Machine-learning estimates, not calculations

ML-estimated HSE06 predicts that an O atom at an interstitial site beside a Be interstitial in monoclinic HfO2 has a binding energy with pair and constituents neutral of 5.38 eV. ML-estimated HSE06 gives the S_O-F_i pair in α-quartz SiO2 a pair binding energy (S_O(0) + F_i(-1) → S_O–F_i(-1)) of 0.57 eV. surrogate hybrid DFT (HSE06) gives a germanium-on-silicon substitution complexed with a vanadium-on-silicon substitution in 3C-carborundum a binding energy Eb for p-type limit, EF = Ev (energy cost of separating the pair) of -0.01 eV. surrogate HSE06 gives the S_Si-Cu_i complex in silicon an association energy for S_Si(0) + Cu_i(+1) → S_Si–Cu_i(+1) of 0.94 eV. ML-predicted HSE06 predicts that the first-neighbour pair formed by the Al-on-Ga substitution and the Sr_Ga substitutional defect in zinc-blende GaAs (F-43m) has a E_B (neutral) of 0.12 eV. ML-HSE06 predicts that an interstitial Co atom immediately neighbouring interstitial Cl in wurtzite AlN has a Fermi-level-dependent binding energy at mid-gap of 0.31 eV.